hexagonal selenium (P6_3/mmc), Ga as a dilute alloying solute / ML-DFT (r2SCAN) / solution energy relative to the elemental solute: -0.7 eV
alpha-chromium, Pd as a dilute alloying solute / ML-DFT (r2SCAN) / solution energy relative to the elemental solute: 0.5 eV
rhodium, Co as a dilute alloying solute / ML-DFT (r2SCAN) / solution energy relative to the elemental solute: 0.2 eV
Hf (P63/mmc), dilute Zr solute / ML-DFT (r2SCAN) / solution energy relative to the elemental solute: 0.1 eV